ML-r²SCAN predicts that orthorhombic Tm₂BTe [Cmcm] has a G of 50 GPa.

ML-r²SCAN predicts that the a-ZrO₂/crystalline W₃Zn interface (remark: a learned potential made the glass) has an unrelaxed work of adhesion of 2.97 J m⁻².

ML-r²SCAN gives hexagonal BeS [P6₃mc] a CBM effective mass of 0.44 m0.

ML-r2SCAN+U predicts that cubic AgMnCuF₆ [P-43m] has an unscreened plasma frequency of 0.89 eV.

ML-HSE06 gives the (10-10) trigonal CaAl₂Ge₂S₈ surface [P-3] (from the bulk band edges) an ionization energy of 7.15 eV.

ML-r2SCAN with HSE06 band edges gives a vacancy on the zinc sublattice in monoclinic Zn₃Mo₂O₉ [P2₁/m] (in the growth that favours it most) (remark: further charges may be stable) a formation energy for EF in the middle of the band gap of 2.04 eV.

ML-r²SCAN gives the (11-20) rhombohedral RbBaSb surface [R-3m] an ionization energy of 2.82 eV.

ML-r2SCAN+rVV10 gives monolayer BiOBr on HfTe2 a rigid work of separation of 0.20 J m⁻².

ML-r2SCAN+rVV10 predicts that the (10-14) rhombohedral Hg₂Al₂S surface [R-3m] has an electron work function of 4.33 eV.

ML-HSE06 gives tetragonal Tl₃Cd₂Cl₇ [I4/mmm] an ε∞ of 3.75.

ML-r²SCAN predicts that ScTaC2 [P63/mmc] has a G of 166 GPa.

ML-HSE06 with spin–orbit coupling predicts that Hg0.5Cd0.5Se0.6875Te0.3125/InAs on InAs0.9375Sb0.0625(110) (remark: this method failed a lab check) has a ΔEv (Hg₀.₅Cd₀.₅Se₀.₆₈₇₅Te₀.₃₁₂₅ relative to InAs) of -0.04 eV.

ML-r2SCAN+U+rVV10 gives Mg2MnCl6 [P-3m1] a bulk modulus B of 23.5 GPa.

ML-r²SCAN gives Pd-doped Ta at 800 K a ΔG_seg at grain boundaries of -0.51 eV.

ML-r2SCAN+rVV10 with HSE06 band edges predicts that the RuO₂ (110)/monolayer PdS₂ junction (remark: this method failed a lab check) has an n-type Schottky barrier height of 1.20 eV.

ML-r2SCAN+rVV10 predicts that monoclinic Ba₆Te₃Se₂S [C2/m] (at 300 K) has a lattice thermal conductivity κ_pure of isotopically pure material of 3.6 W/(m·K).

ML-r²SCAN predicts that the a-Al₂O₃/Ag₃Ca interface (remark: a learned potential made the glass; this method failed a lab check) has an EWF of 3.44 eV.

ML-r2SCAN with HSE06 band edges gives a barium-on-silicon antisite defect in orthorhombic Ba₂Si₃O₈ [Aea2] (in the growth that favours it most) (remark: further charges may be stable) a formation energy for EF in the middle of the band gap of 3.99 eV.

ML-r2SCAN+rVV10 with HSE06 band edges gives Pnma ScAlO3(110) on P-6m2 GaSe(0001) a ΔEv (ScAlO₃ relative to GaSe) of -1.93 eV.

ML-r²SCAN gives the ErPt₂/Si (001) interface an interfacial energy γ of -0.01 J m⁻².

ML-r2SCAN+rVV10 gives amorphous Si₁₃.₆Hf₈.₇Y₈.₇Ti₃.₈O₆₅.₂ (remark: a learned potential made the glass) a formation energy of -3.42 eV atom⁻¹.

ML-r2SCAN+rVV10 gives amorphous Ta78Zr19Nb3 oxide (remark: a learned potential made the glass) a modulus of elasticity of 97 GPa.

ML-r²SCAN predicts that monoclinic C₁₀H₁₂N₆O₂ [P2₁/c] has an electronic dielectric permittivity εel (r2SCAN meta-GGA) of 2.97.

ML-r2SCAN+U+rVV10 predicts that the (20-1) monoclinic Li₂Cu₂O₃ surface [C2] has an E_surf of 0.88 J m⁻².

ML-r²SCAN gives tetragonal Ho₅Ga₃Mo₃PO₁₈ [P4/mmm] a bulk modulus B of 197 GPa.

ML-r2SCAN+rVV10 gives bilayer ZrCl3 (remark: this method failed a lab check) a work of separation W_sep of 0.194 J m⁻².

ML-r2SCAN+rVV10 predicts that amorphous In₂₁Sn₇.₈Al₈.₂Zn₁.₉O₆₁.₂ (remark: a learned potential made the glass) has a mass density of 6.14 g/cm3.

ML-r²SCAN predicts that the (22-3) monoclinic Ga₂Hg₂Te₃ surface [Cm] has an E_surf of 0.21 J m⁻².

ML-HSE06 with spin–orbit coupling gives Al0.9375Ga0.0625P/ZnSe on GaAs(001) (remark: this method failed a lab check) a ΔEv (Al₀.₉₃₇₅Ga₀.₀₆₂₅P relative to ZnSe) of 0.11 eV.

ML-r²SCAN gives amorphous Si₃₁.₂Al₃.₆La₁.₅O₅₁N₁₂.₇ (remark: a learned potential made the glass) a predicted electronic band gap taking tail states into account of 3.66 eV.

an ML model of a learned potential gives amorphous Si51Sr31Ti18 oxynitride with 35% N a mass density of 3.51 g/cm3.

ML-r²SCAN predicts that the (001) surface of Mn2Ga4Ge3Te6 [P-4] (from the bulk band edges) has an ionization energy of 5.10 eV.